ML-rev-vdW-DF2 gives triclinic YbGdY$_{2}$Sc$_{2}$Cl$_{2}$O$_{8}$ (space group P$\bar{1}$) a magnetization M of 0.033 μ_B/atom.